The room-temperature ML-estimated optical refractive index of the calcium holmium zinc oxide CaHo₂ZnO₅ is 2.03.